Estimated by a model fitted to DFT

Compound	Symmetry	System	Method	Result
monoclinic HfO₂	-	complex formed by substitutional Ti on the Hf site and an interstitial Na atom	ML-HSE06	association energy (E_F = E_v + E_g/2, isolated defects minus complex) 0.38 eV
4H-SiC	#186	complex formed by substitutional Cl on the C site and an interstitial Fe atom	ML-estimated HSE06	association energy ((Cl(C)-Feᵢ)[-] formed from Cl(C)[-] + Feᵢ[0], isolated defects minus complex) 1.06 eV
Ga1 In1 O4 Zn1	#10	complex formed by substitutional Li on the Ga site and substitutional W on the In site, an ordered alloy	estimated HSE06	association energy ((Li(Ga)-W(In))[0] formed from Li(Ga)[2-] + W(In)[2+], isolated defects minus complex) 1.46 eV
2H-MoS2	P63/mmc	Ti on Mo's site next to Ti on Mo's site	estimated HSE06	association energy (neutral defects, isolated defects minus complex) 0.12 eV
monoclinic ZrO₂	#14	complex formed by substitutional Al on the Zr site and substitutional Na on the Zr site	ML-predicted HSE06	association energy ((Al(Zr)-Na(Zr))[4-] formed from Al(Zr)[-] + Na(Zr)[3-], isolated defects minus complex) -0.04 eV
zinc-blende SiGe	-	complex formed by substitutional Br on the Ge site and substitutional Zn on the Si site, an ordered alloy	estimated HSE06	association energy ((Br(Ge)-Zn(Si))[0] formed from Br(Ge)[2+] + Zn(Si)[2-], isolated defects minus complex) 2.05 eV
wurtzite ZnO	-	complex formed by substitutional Li on the Zn site and an interstitial N atom	ML-HSE06	association energy ((Li(Zn)-Nᵢ)[2+] formed from Li(Zn)[0] + Nᵢ[2+], isolated defects minus complex) 1.93 eV
α-GaN	-	complex formed by an interstitial Co atom and an interstitial Ni atom	surrogate HSE06	association energy ((Coᵢ-Niᵢ)[+] formed from Coᵢ[+] + Niᵢ[0], isolated defects minus complex) 0.32 eV
rutile TiO₂	#136	complex formed by substitutional Ga on the O site and substitutional Ta on the Ti site	ML-HSE06	association energy ((Ga(O)-Ta(Ti))[2+] formed from Ga(O)[+] + Ta(Ti)[+], isolated defects minus complex) 0.14 eV
fluorite CaF₂	-	complex formed by an interstitial Cu atom and an interstitial O atom	ML-estimated HSE06	association energy (neutral defects, isolated defects minus complex) 5.16 eV
diamond cubic Si	#227	complex formed by substitutional S and an interstitial vanadium atom	surrogate HSE06	association energy ((S(Si)-vanadiumᵢ)[2+] formed from S(Si)[+] + vanadiumᵢ[+], isolated defects minus complex) 0.74 eV
A-La₂O₃	-	complex formed by substitutional C on the O site and the La vacancy	estimated HSE06	association energy ((C(O)-V(La))[4-] formed from C(O)[-] + V(La)[3-], isolated defects minus complex) -0.29 eV
antiferrodistortive SrTiO₃	-	complex formed by substitutional Mn on the Sr site and substitutional Nb on the Sr site	ML-predicted HSE06	association energy (n-type limit, E_F = E_c, isolated defects minus complex) 0.24 eV
α-Al2O3	R-3c	Ag on Al's site next to Ti on Al's site	estimated HSE06	association energy ((Ag(Al)-Ti(Al))[2+] formed from Ag(Al)[+] + Ti(Al)[+], isolated defects minus complex) -0.11 eV
beta-Si₃N₄	#176	complex formed by substitutional C on the Si site and an interstitial Fe atom	surrogate HSE06	association energy (neutral defects, isolated defects minus complex) 1.79 eV
low quartz (SiO₂)	-	complex formed by O on the Si site and substitutional S on the O site	ML-estimated HSE06	association energy ((O(Si)-S(O))[-] formed from O(Si)[-] + S(O)[0], isolated defects minus complex) 2.94 eV
rutile SnO2	P42/mnm	Mg on Sn's site next to Ta on Sn's site	estimated HSE06	association energy (p-type limit, E_F = E_v, isolated defects minus complex) 0.12 eV
diamond-cubic Ge	#227	complex formed by an interstitial N atom and an interstitial N atom	ML-predicted HSE06	association energy ((Nᵢ-Nᵢ)[0] formed from Nᵢ[0] + Nᵢ[0], isolated defects minus complex) 2.8 eV
HfSiO4	I41/amd	Al on Si's site next to W on Si's site	ML-HSE06	association energy ((Al(Si)-W(Si))[+] formed from Al(Si)[-] + W(Si)[2+], isolated defects minus complex) 0.61 eV
cubic Sc2O3	Ia-3	F on O's site next to Mo on Sc's site	surrogate HSE06	association energy (n-type limit, E_F = E_c, isolated defects minus complex) 0.85 eV
wurtzite AlN	P63mc	W on Al's site next to interstitial Al	ML-HSE06	association energy ((W(Al)-Alᵢ)[2+] formed from W(Al)[+] + Alᵢ[+], isolated defects minus complex) 1.87 eV
zinc-blende GaAs	F-43m	Ga on As's site next to Sb on Ga's site	ML-predicted HSE06	association energy (E_F = E_v + E_g/2, isolated defects minus complex) 1.8 eV
beta-Ga₂O₃	#12	complex formed by an interstitial Fe atom and an interstitial N atom	surrogate HSE06	association energy (neutral defects, isolated defects minus complex) 1.92 eV
ceria (CeO2)	Fm-3m	Ga on O's site next to Sc on Ce's site	surrogate HSE06	association energy ((Ga(O)-Sc(Ce))[5+] formed from Ga(O)[5+] + Sc(Ce)[0], isolated defects minus complex) 1.26 eV
alpha-quartz GeO₂	-	complex formed by substitutional Cl on the O site and substitutional Sr on the Ge site	estimated HSE06	association energy ((Cl(O)-Sr(Ge))[+] formed from Cl(O)[+] + Sr(Ge)[0], isolated defects minus complex) 1.71 eV
rhombohedral LaAlO₃	-	complex formed by substitutional C on the La site and an interstitial F atom	ML-predicted HSE06	association energy (n-type limit, E_F = E_c, isolated defects minus complex) -0.02 eV
Mg1 O1	#225	complex formed by substitutional C on the O site and the O vacancy	estimated HSE06	association energy ((C(O)-V(O))[2+] formed from C(O)[0] + V(O)[2+], isolated defects minus complex) 0.64 eV
zinc-blende InP	F-43m	interstitial C next to interstitial P	estimated HSE06	association energy ((Cᵢ-Pᵢ)[0] formed from Cᵢ[0] + Pᵢ[0], isolated defects minus complex) 1.84 eV
c-BN	-	complex formed by substitutional C on the N site and substitutional Lu on the B site	ML-predicted HSE06	association energy ((C(N)-Lu(B))[+] formed from C(N)[0] + Lu(B)[+], isolated defects minus complex) 1.59 eV
Cu2 O1	#224	complex formed by substitutional C on the O site and an interstitial Fe atom	ML-estimated HSE06	association energy (n-type limit, E_F = E_c, isolated defects minus complex) 1.3 eV
sphalerite ZnSe	-	complex formed by substitutional F on the Se site and substitutional La on the Zn site	ML-predicted HSE06	association energy (n-type limit, E_F = E_c, isolated defects minus complex) 1.38 eV
bixbyite In₂O₃	-	complex formed by substitutional C on the In site and the O vacancy	surrogate HSE06	association energy ((C(In)-V(O))[3+] formed from C(In)[+] + V(O)[2+], isolated defects minus complex) 0.85 eV